Machine-learning estimates, not calculations

{"formula": "3C-SiC", "sg": "F-43m", "case": "Ga on C's site next to N on C's site", "xc": "ML-estimated hybrid DFT (HSE06)", "binding energy (isolated defects minus complex) for Ga(C)′ + N(C)• -> (Ga(C)-N(C))× [eV]": 0.71}
{"formula": "beta-Si3N4", "case": "Se incorporated on the N sublattice neighboring Ge incorporated on the Si sublattice", "xc": "estimated hybrid DFT (HSE06)", "binding energy (isolated defects minus complex) for Fermi energy at the valence band edge [eV]": 0.04}